According to ML-r2SCAN+rVV10, I4/mmm Mn₂Au(001) grown on P3̄m1 titanium ditelluride (0001) (remark: this method failed a lab check) has a work of separation of 1.32 J/m^2.
At the ML-r2SCAN+rVV10 level, Im-3m Na(110) on P3121 Te(10-10) (remark: this method failed a lab check) shows a work of separation of 1.18 J/m^2.
According to ML-r2SCAN+rVV10, tin diselenide monolayer/silver(111) has an unrelaxed separation energy per unit area of 1.04 J/m^2.
According to ML-r2SCAN+rVV10, the (211) strontium molybdenum trioxide surface in Pm3̄m has an E_vac − EF of 3.48 eV.
At the ML-HSE level, Cu₄WP₁₂ in Im3̄ shows a predicted energy band gap of 0.00 eV.
At the ML-r²SCAN level, a-Zr₀.₆₆Hf₀.₃₄O₁.₁₉₅N₀.₅₃₇ (remark: a learned potential made the glass) shows a DC dielectric constant of 26.4.
At the ML-HSE level, SnSeS in P3m1 shows a predicted energy band gap of 1.56 eV.
According to ML-HSE, CdCO₃·3H₂O in P2₁/c has a predicted energy band gap of 5.73 eV.
At the ML-HSE level, the (100) C₈H₁₅NO₆ surface in P2₁ (from the bulk band edges) shows an ionization potential (IP) of 6.83 eV.
At the ML-r2SCAN+rVV10 level, Sr2BiAs in Cmcm shows a predicted energy band gap of 0.00 eV.
According to ML-r2SCAN+rVV10, MgSi₂P₂Cl₂ in R3m has an effective mass of a hole (m*h) of 0.78 m0.
At the ML-HSE level, YZr4Se8 in R-3m shows a predicted energy band gap of 0.00 eV.
According to ML-r2SCAN+rVV10, amorphous 62.6In₂O₃·30.9ZnO·6.5ZrO₂ (remark: a learned potential made the glass) has a volumetric mass density of 6.65 g cm⁻³.
According to ML-r²SCAN, the (100) TiZr₃Hf₆ surface in Cmc2₁ has an E_vac − EF of 3.34 eV.
At the ML model of a learned potential level, amorphous 38Al₂O₃·40.9MgO·8Ta₂O₅·13.1SiO₂ shows a volumetric mass density of 3.67 g cm⁻³.
At the ML-r²SCAN level, the (310) surface of La3AlTe6 in Cmc21 shows an ionization potential (IP) of 4.87 eV.